- RbMgTl4Cl9 in P2/c: ML-GW (G0W0@r2SCAN) estimated energy band gap 4.0 eV
- Y2InN3 in Immm: ML-r²SCAN bulk modulus B 166 GPa
- Ca3SiO4(O2) in C2/c: ML-r²SCAN electronic part of the relative permittivity at the r²SCAN level 3.0
- Ti2WO7 in Pmna, 300 K: ML-r²SCAN isotopically pure κph 4 W/(m K)
- cubic barium sulfide (100) on a cubic sodium chloride (100) substrate: ML-r2SCAN+rVV10 with HSE06 band edges VBO (BaS − NaCl) 2.4 eV
- MgZn2BeTe4 in I-4: ML-r2SCAN+rVV10 estimated energy band gap 2.4 eV
- Sc3Cu8Rh in R3m, Cu vacancy (V_{Cu}) diffusion, path: the easiest: ML-r2SCAN on a learned potential's paths diffusion barrier 0.7 eV
- La3Cu3P4 (1 1 0) surface in I-43d, from the bulk band edges: ML-HSE06 E_vac − E_VBM 3.9 eV
- amorphous As40Se60: ML-HSE06 (remark: a learned potential made the glass) estimated bandgap energy with band tails omitted 2.2 eV
- amorphous SiO2–HfO2 dielectric stack incorporating a layer of Al–La–O with cation fractions of 50% Al and 50% La: ML-r²SCAN (remark: a learned potential made the glass; this method failed a lab check; the HfO2 is largely crystalline) threshold-voltage change (ΔVTH) -0.35 V
- antimony telluride monolayer in contact with hafnium (0001): ML-r2SCAN+rVV10 unrelaxed work of adhesion 3.6 J/m^2
- Ra3Sb2O in Pbam, 300 K: ML-r2SCAN+rVV10 isotopically pure κph 1.0 W/(m K)
- HfZnCu3Au3 in C2/m: ML-r²SCAN bulk modulus B 152 GPa
- Fe2Co3B16 (0 0 1) surface in Pmma: ML-r²SCAN E_surf 2.3 J/m^2
- Ti3Ga on amorphous HfO2: ML-r²SCAN (remark: a learned potential made the glass; this method failed a lab check) effective workfunction Φ_eff 3.6 eV
- Ti4Si3Ga in R-3m: ML-r²SCAN ΔEf -0.7 eV atom⁻¹
- CaOs2O6 (0 1 0) surface in Pnma: ML-r²SCAN E_surf 1.3 J/m^2
- amorphous Ga64Se15Sb11Al10: ML-r2SCAN+D3 (remark: a learned potential made the glass) estimated bandgap energy with band tails omitted 1.6 eV
- nickel monoaluminide (110)/rock salt-type sodium chloride (001) interface: ML-r2SCAN+rVV10 with HSE06 band edges electron Schottky barrier 3.7 eV
- K3BiTe3 (1 2 1) surface in Pnma: ML-r2SCAN+rVV10 E_surf 0.3 J/m^2
- CaSc3Se4 in P4/mmm: ML-r²SCAN estimated energy band gap 0.0 eV
- SrSb2O4 in I41: ML-HSE06 estimated energy band gap 3.8 eV
- Ga5Bi3As2S15 (1 1 0) surface in P212121: ML-r2SCAN+rVV10 E_surf 0.4 J/m^2
- BeB2Se4 in I-4: ML-r2SCAN+rVV10 average electron effective mass 0.4 m_e
- amorphous B82Mg13Al5 oxynitride with 46% N: ML-r2SCAN with HSE06's shift (remark: a learned potential made the glass; this method failed a lab check) estimated Tauc optical gap 5.1 eV
- bilayer TaCoTe4: ML-r2SCAN+rVV10 (remark: this method failed a lab check) reversible work of separation per unit interface area 0.36 J/m^2
- Mg12Al3Ag7Ge in I-4: ML-r²SCAN ωp 3.8 eV
- amorphous Hf80Cr15Zn5 oxide: ML-r2SCAN+rVV10 (remark: a learned potential made the glass) tensile modulus 134 GPa
- Mg6CuPt2Rh2Au in P-3: ML-r²SCAN ΔEf -0.6 eV atom⁻¹
- amorphous Te42Se34Sn24: ML-r2SCAN with HSE06's shift (remark: a learned potential made the glass; this method failed a lab check) estimated Tauc optical gap 0.6 eV
- BaCu3 (0 1 0) surface in Cmcm: ML-RPBE CO adsorption energy (RPBE) -0.8 eV
- amorphous Ca97Fe3 oxide: ML-r2SCAN+rVV10 (remark: a learned potential made the glass) mass per unit volume 3.0 g/cm3